formula & space group & case & theory & remark & result \\
\hline
CoCr₅GaSiV & P3m1 & - & ML-DFT-PBEsol & - & shear modulus of elasticity 122 GPa \\
AlGa$_3$P$_{14}$Ru$_7$O$_{45}$ & P-1 & - & ML-PBE0 & - & estimated band-gap energy 3.36 eV \\
AgZnGaSe3 & Cm & - & ML-r2SCAN+rVV10 & - & average LTC at 300 K excluding isotope scattering, from r2SCAN Boltzmann transport calculations 1.92 W/(m·K) \\
CuSrO$_2$ & C2/m & - & ML-r2SCAN+U & - & hole effective mass 2.74 m0 \\
P-31m SrSb2O6(11-20) on I-43d Y2C3(100) & - & - & ML-r2SCAN+rVV10 & this method failed a lab check & work of separation W$_{sep}$ 3.34 J/m2 \\
HfZrSiSn$_4$O$_{10}$ & C2/m & - & ML-r2SCAN+rVV10 & without LO-TO splitting & highest phonon wavenumber at q = 0 (without LO–TO splitting) 883 1/cm \\
Ta-terminated TaN (0001) (tungsten carbide structure) with a Ta (110) overlayer & - & - & ML-r2SCAN+rVV10 & this method failed a lab check & work of separation W$_{sep}$ 5.82 J/m2 \\
NiMgHf$_2$O$_6$ & R3 & - & ML-r2SCAN+U & without LO-TO splitting & highest phonon wavenumber at q = 0 (without LO–TO splitting) 702 1/cm \\
GdB$_6$ on Si (111), with Te segregation & - & - & ML-DFT-r2SCAN & - & interfacial energy γ 1.21 J/m2 \\
Sr2ZnFeO6 & Fm-3m & - & ML-r2SCAN+U+rVV10 & - & ω$_p$ 2.58 eV \\
AgAlP$_2$S$_6$ & Fdd2 & chlorine substituting for sulfur (Cl$_{S}$), optimal growth conditions for forming the defect & ML-r2SCAN with HSE06 band edges & further charges may be stable & defect formation energy at mid-gap 1.30 eV \\
ZrTiZn$_3$Hg$_3$O$_{10}$ & P1 & - & ML-r2SCAN+U & - & m$_e$* 0.39 m0 \\